ML estimates for materials that may not exist:

Within ML-DFT (r2SCAN), Li₄Si₂H [No. 12] is found to have a formation energy of -0.30 eV/atom.
Within ML-DFT (r2SCAN), Sc₄P₂RhSeS [No. 25] is found to have a formation energy of -1.70 eV/atom.
ZnCaSr₂N [No. 123] was studied in ML-r2SCAN+rVV10, where its formation energy equals -0.49 eV/atom.
TiSiGa [No. 63] was studied in ML-DFT (r2SCAN), where its formation energy equals -0.50 eV/atom.